ML-r²SCAN+U gives monoclinic Na₃Cr₂VO₆ (C2/m) an estimated band gap of 1.48 eV. ML-r²SCAN+D4 predicts that trigonal AuAs₂ (P-3m1) has an estimated band gap of 0.00 eV. ML-r²SCAN+rVV10 predicts that orthorhombic samarium sesquisulfide (Sm₂S₃) (Pnma) (remark: 4f levels left out) has an estimated band gap of 0.92 eV. ML-DFT (r2SCAN) predicts that tetragonal TaMn₂W₃N₆ (I4₁/a) has an estimated band gap of 0.00 eV.